The numbers that follow are not calculations or measurements: all are machine-learned estimates of what the specified method would give. Some random noise has been added.

The work of separation that estimated r2SCAN+rVV10 assigns to TaN(11-20) (ε-TaN structure) coated with Al(111), with 10.0 O atoms per square nanometre at the boundary (remark: this method has passed no lab check, and failed one on pairs that react) is 1.7 J/m².
For reference, the estimated r2SCAN relaxed separation energy per unit area for an overlayer of TiN(001) on sinoite-type Si2N2O(110) with 4.0 atoms of Cl per square nanometre at the buried interface (remark: not checked against measurements) is 0.1 J/m2.
Using estimated HSE06, we find that the capture energy (drop in energy on adding one neutral interstitial to the neutral cluster) for the Pt_i defect added to a monovacancy with one Be substituted in its first shell in germanium is 4.17 eV.
Question: For the Pd-on-Si substitution and a single S interstitial on neighbouring sites in silicon (remark: all defects neutral), what is the defect-defect binding energy in estimated HSE06? Answer: 1.4 eV.
The short answer is that the estimated HSE06 association energy (energy released on pairing, with all species neutral) for a defect pair in monolayer MoSe2 with a single Ta adatom next to an adsorbed Mo atom is 1.63 eV.
With estimated HSE06, the trapping energy (energy released when the neutral cluster binds one more neutral interstitial) for the Ta_i defect bound to a vacancy whose nearest neighbours include three As in germanium is 2.4 eV.
In this work, the film-substrate work of separation (including relaxation, with the impurity remaining on the surface where it is more stable) for an overlayer of Ni(111) on matlockite-type LaOBr(001) with an amount of F equivalent to 0.13 ML at the buried interface (remark: this method failed a lab check: a work of adhesion's change between two substrates) at the estimated r2SCAN+rVV10 level is 0.79 J/m2.
Method: estimated HSE06; property: defect-pair binding energy (all species neutral, positive for attraction); structure: a single Li atom replacing Ge paired with the P-on-Ge substitution at nearest-neighbour distance in SiGe, ordered as zinc blende (the real alloy is random); value: 1.3 eV.
The estimated r2SCAN functional places the interface segregation energy (lowest-energy interface site minus semiconductor bulk site) for one P atom in place of a host Si atom at the interface of Si(110) with an overlayer of Cd (remark: an idealized interface) at -0.9 eV.
When a pair of adjacent defects in α-quartz SiO2 comprising Sb substituting for O and Y substituting for Si is treated with estimated HSE06, the neutral complex binding energy is 3.42 eV.
According to estimated HSE06, the defect-pair binding energy for the nearest-neighbour pair of Au at a site normally held by Si and substitutional Ta in Si (Fd-3m) (remark: all defects neutral) equals about 1.5 eV.
When a single La atom replacing Al in the first coordination shell of the Ag_i defect in wurtzite AlN is treated with estimated HSE06, the binding energy (neutral pair relative to its separate neutral parts, positive if bound) is 0.5 eV.
For the nearest-neighbour configuration of substitutional As on the Ge site and a substitutional Au atom in germanium, the neutral complex binding energy expected from estimated HSE06 is 1.0 eV.
Evaluating the segregation energy (negative when the best interface site is more stable than a site inside the semiconductor) for N on a host lattice site at the buried interface of Pd-covered Si(110) (remark: an idealized interface) with estimated r2SCAN gives about -2.6 eV.
[estimated HSE06] The pair stabilization energy (energy saved by combining two neutral defects into a neutral complex) for one Br atom in place of a host O atom immediately neighbouring the Sb_Cu substitutional defect in Cu2O (Pn-3m) is about 0.9 eV.
